None of the values below was calculated or measured; each is a machine-learned estimate of what the named method would yield. Some random noise has been added.

ML-HSE06 pair stabilization energy (energy saved by combining two neutral defects into a neutral complex) for the nearest-neighbour configuration of an extra C atom between lattice sites and an interstitial S atom in Ge (Fd-3m): 1.5 eV.
For the nearest-neighbour pair of Zn at a site normally held by Si and an empty Si lattice site in SiGe (F-43m) (remark: all defects neutral), ML-HSE06 gives the defect-pair binding energy as 1.3 eV.
Evaluating the defect-defect binding energy for Ag at an interstitial site and the Ta interstitial side by side in silicon (remark: all defects neutral) with ML-HSE06 gives 0.8 eV.
In ML-HSE06, the binding energy (cost of moving the two defects far apart, all species neutral) associated with the nearest-neighbour pair of interstitial Al and Sc substituting for Ge in SiGe is about 3.97 eV.
For reference, the ML-HSE06 interstitial detachment energy (cost of moving the added interstitial far from the cluster, all species neutral) for the complex formed when a single Fe interstitial joins the vacancy-dopant cluster Sn2V in Si (Fd-3m) is about 2.16 eV.
If you need the pair binding energy (neutral charge states, negative if unbound) for the nearest-neighbour configuration of one B atom in an interstitial position and Cd occupying one Ge site in SiGe, ordered as zinc blende (the real alloy is random), ML-HSE06 gives 2.1 eV.
This section concerns a vacancy decorated with one N and one Al on adjacent substitutional sites in germanium, whose overall cluster binding energy (all species neutral, positive when more stable than the fully separated parts) in ML-HSE06 is 2.55 eV.
For the Zn_i defect held at a dopant-vacancy complex of composition Be2V in Ge (Fd-3m), we find the ML-HSE06 sequential binding energy (energy with which the preformed neutral cluster holds one further neutral interstitial) to be 3.3 eV.
Estimated overall cluster binding energy (all species neutral, positive when more stable than the fully separated parts) for the vacancy-centred PAs3V cluster in germanium (ML-HSE06): 6.3 eV.
The short answer is that the ML-HSE06 capture energy (drop in energy on adding one neutral interstitial to the neutral cluster) for Si (Fd-3m) containing C at an interstitial site attached to a cluster of four Al substituted next to a vacancy is 4.96 eV.
In this work, the pairing energy (isolated neutral defects minus neutral pair, positive if bound) for one vanadium atom in an interstitial position immediately neighbouring a single B interstitial in silicon at the ML-HSE06 level is 1.7 eV.
Note on a single Fe atom replacing Ge adjacent to Mn on the Si sublattice in SiGe (F-43m) (remark: all defects neutral): defect-pair binding energy with ML-HSE06 is 1.6 eV.
If you need the neutral-pair binding energy (positive when the pair is more stable than its separate neutral parts) for substitutional Nb and Re occupying one Si site in adjacent positions in the silicon lattice, ML-HSE06 gives 2.4 eV.
